# Learned estimates of DFT results

Compound  Method  Remark  Interface separation energy [J/m^2]
tetragonal WSi2(001)/tetragonal ZnF2(100) stack, coincidence cell 3  ML-r2SCAN+rVV10  this method failed a lab check  1.44
hexagonal Ta5N6(10-12)/monoclinic CaGa4O7(110) stack, coincidence cell 2  ML-r2SCAN+rVV10  this method failed a lab check  2.58
orthorhombic VB(010)/orthorhombic Ag2O3(110) stack  ML-r2SCAN+rVV10  this method failed a lab check  6.96
Immm RbO(001) on I-42m Cu2WS4(001)  ML-r2SCAN+rVV10  this method failed a lab check  0.39
orthorhombic Y3Ge4(001)/hexagonal C(0001) stack  ML-r2SCAN+rVV10  this method failed a lab check  0.66
cubic CaF2(111)/cubic Ti3AlN(100) stack  ML-r2SCAN+rVV10  this method failed a lab check  0.96
Pca21 ZrO2(100) on I4/mmm Pa(101)  ML-r2SCAN+rVV10  this method failed a lab check  2.58
orthorhombic Nb2C(100)/orthorhombic WTe2(001) stack  ML-r2SCAN+rVV10  this method failed a lab check  1.55
Fm-3m TiC(100) on P-6m2 WN(0001), fit 3  ML-r2SCAN+rVV10  this method failed a lab check  4.78
monoclinic In2Ge2O7(111)/tetragonal SnO2(100) stack, coincidence cell 3  ML-r2SCAN+rVV10  this method failed a lab check  1.26
cubic Pt(100)/tetragonal CaZnF4(001) stack  ML-r2SCAN+rVV10  this method failed a lab check  0.61
F-43m CuCl(110) on I-42d CuBS2(103)  ML-r2SCAN+rVV10  this method failed a lab check  0.62